Rough figures, taken from calculations and perturbed at random

Q: What does approximate HSE06 give for a Ga_Si substitution paired with a carbon interstitial in diamond cubic Si in Fd-3m (remark: the host may rearrange around Ga_Si–C_i(+1))?
A: The binding energy at E_F = the valence band's top is 1.64 eV.

Task: estimate the approximate HSE06 result for the Al_Si-F_C complex in 4H-SiC.
Answer: energy of the +2/0 transition below the conduction band bottom 1.01 eV

Task: estimate the approximate HSE06 result for the W_In-V_In pair in InGaZnO4 in P2/m (an ordered alloy).
Answer: 0/-1 level below the conduction band minimum 0.37 eV

Q: What does approximate HSE06 give for Hf on Zr's site next to N on O's site in monoclinic ZrO2?
A: The +4/+2 level, VBM-referenced is 1.59 eV.

Q: What does approximate r2SCAN give for Br(i) in the -1 charge state in LaAlO3 (rhombohedral)?
A: The migration barrier (in all three dimensions) is 1.37 eV.

Task: estimate the approximate HSE06 result for aluminum on the hafnium site next to a hydrogen interstitial in HfZrO4 in Pc (an ordered alloy).
Answer: binding energy (positive if they attract) (between neutral defects) 5.12 eV

Q: What does approximate r2SCAN give for interstitial In atoms in the +3 charge state in fluorite CaF2 (remark: r2SCAN's barrier changed by -0.52 eV from the smaller supercell to the larger, so it may not be converged in the cell's size; In r2SCAN a form with the displaced host atom further from the guest, or the host further rearranged, lies up to 0.4 eV below the lowest compact form; The lowest form's or the saddle's largest moves, in the smaller cell and then in HSE06, add up to over 0.8 Å, so HSE06's value is less sure)?
A: The migration barrier (in all three dimensions) is 2.04 eV.

Task: estimate the approximate HSE06 result for the N-on-O substitution adjacent to Si substituting for Sc in cubic Sc2O3.
Answer: binding energy (positive if they attract) (N_O(+1) + Si_Sc(+1) → N_O–Si_Sc(+2)) 0.46 eV

Task: estimate the approximate HSE06 result for S on the N sublattice adjacent to S on the N sublattice in wurtzite AlN.
Answer: +1/0 ionization level above the VBM 4.85 eV

Task: estimate the approximate r2SCAN result for Cl interstitial in charge state -1 in Al2O3 in C2/m (θ-phase).
Answer: energy barrier for diffusion (excluding formation) (along [0 1 0]) 0.27 eV

Q: What does approximate HSE06 give for the P_Si-V_Zr pair in zircon-type ZrSiO4 (remark: P_Si–v_Zr can rearrange into a lower defect; the host may rearrange around v_Zr(0))?
A: The binding energy (positive if they attract) (between neutral defects) is 5.54 eV.

Task: estimate the approximate HSE06 result for a zinc atom occupying a tin site paired with a missing oxygen atom in rutile SnO2 in P42/mnm.
Answer: +1/0 transition level relative to the CBM (downward) 1.69 eV